Estimates for ideal, clean interfaces

## hexagonal Ta₃AlC₂(0001)/monoclinic Te₂O₅(001)
estimated r²SCAN+rVV10 results
remark: this method failed a lab check: work of separation
ideal work of separation (W_sep): 3.46 J/m²

## orthorhombic Ca₂Ge(001)/ε-ZnO₂H₂(001)
estimated r²SCAN+rVV10 results
ideal work of separation (W_sep): 1.5 J/m²

## fcc Cu(100)/scheelite-type CaZnF₄(001)
estimated r²SCAN+rVV10 results
remark: this method failed a lab check: work of separation
ideal work of separation (W_sep): 0.59 J/m²

## cubic RuAl(100)/orthorhombic PbZrO₃(011)
estimated r²SCAN+rVV10 results
remark: this method failed a lab check: work of separation
ideal work of separation (W_sep): 2 J/m²

## hexagonal Dy(101̄0)/trigonal BaMg₂P₂(0001)
estimated r²SCAN+rVV10 results
remark: this method failed a lab check: work of separation
ideal work of separation (W_sep): 1.44 J/m²

## cubic Fe(110)/hexagonal AlB₂(101̄1)
estimated r²SCAN+rVV10 results
ideal work of separation (W_sep): 4.54 J/m²

## hexagonal WSe₂(0001)/tetragonal ThOS(001)
estimated r²SCAN+rVV10 results
ideal work of separation (W_sep): 0.31 J/m²

## monoclinic ZrS₃(001)/rhombohedral Sb₂Te₂Se(0001)
estimated r²SCAN+rVV10 results
ideal work of separation (W_sep): 0.29 J/m²

## tetragonal Sr₄As₂O(001)/tetragonal LiOH(001)
estimated r²SCAN+rVV10 results
ideal work of separation (W_sep): 0.8 J/m²

## orthorhombic Ag₃Sn(100)/cubic AlP(110)
estimated r²SCAN+rVV10 results
remark: this method failed a lab check: work of separation
ideal work of separation (W_sep): 0.88 J/m²

## monoclinic Nb₂Se(100)/bcc V(100)
estimated r²SCAN+rVV10 results
ideal work of separation (W_sep): 2.93 J/m²

## I-4 Ni3P(110) on P4/nmm LaCuOSe(100)
estimated r²SCAN+rVV10 results
remark: this method failed a lab check: work of separation
ideal work of separation (W_sep): 1.16 J/m²